Calculated results with some random noise added

formula, symmetry, case, theory, remark, result
α-Al2O3, "R-3c, no. 167", Ge replacing Al next to Ge replacing Al, approximate HSE06, -, binding energy Eb for neutral pair from neutral constituents (positive means attraction) 1.62 eV
w-AlN, -, Ga replacing Al next to Ca replacing Al, approximate HSE06, -, binding energy Eb for Fermi level at the valence band maximum (positive means attraction) 0.02 eV
hexagonal GaN, -, missing N atom next to Mn replacing Ga, approximate HSE06, -, binding energy Eb for Mn_Ga⁺ + v_N⁺ → (Mn_Ga-v_N)²⁺ (positive means attraction) 0.38 eV
alpha-quartz SiO2, -, interstitial F atom next to Mg replacing Si, approximate HSE06, Mg_Si–F_i(-1) can rearrange into a lower defect; Mg_Si–F_i can rearrange into a lower defect; the host may rearrange around Mg_Si(0); F_i can rearrange into a lower defect, binding energy Eb for Mg_Si⁰ + F_i⁻ → (Mg_Si-F_i)⁻ (positive means attraction) 1.56 eV
monoclinic HfO2, "P21/c, no. 14", W replacing Hf next to La replacing Hf, approximate HSE06, some electrons of La_Hf–W_Hf(-4) may be the host's own; some electrons of W_Hf(-3) may be the host's own, binding energy Eb for La_Hf⁻ + W_Hf³⁻ → (La_Hf-W_Hf)⁴⁻ (positive means attraction) 0.56 eV
diamond cubic Si, -, Zn on a lattice site next to S on a lattice site, approximate HSE06, -, binding energy Eb for S_Si⁺ + Zn_Si⁻ → (S_Si-Zn_Si)⁰ (positive means attraction) 2.52 eV
ordered Hf0.5Zr0.5O2, "Pc, no. 7", "Ta replacing Hf next to Al replacing Hf, atomically ordered alloy", approximate HSE06, the host may rearrange around Al_Hf–Ta_Hf(+2); the host may rearrange around Al_Hf(+1), binding energy Eb for Al_Hf⁺ + Ta_Hf⁺ → (Al_Hf-Ta_Hf)²⁺ (positive means attraction) 0.16 eV
4H-SiC, P63mc, Ti on Si's site next to a vacancy of Si, approximate HSE06, Ti_Si–v_Si(0) can rearrange into a lower defect; Ti_Si–v_Si can rearrange into a lower defect; v_Si can rearrange into a lower defect, binding energy Eb for neutral pair from neutral constituents (positive means attraction) -0.56 eV
rhombohedral LaAlO3, -, missing Al atom next to F replacing O, approximate HSE06, the host may rearrange around F_O–v_Al(+2); the host may rearrange around v_Al(+1), binding energy Eb for F_O⁺ + v_Al⁺ → (F_O-v_Al)²⁺ (positive means attraction) 0.59 eV
monoclinic ZrO2, "P21/c, no. 14", Sc replacing Zr next to Hf replacing Zr, approximate HSE06, -, binding energy Eb for Hf_Zr⁰ + Sc_Zr⁰ → (Hf_Zr-Sc_Zr)⁰ (positive means attraction) 0.24 eV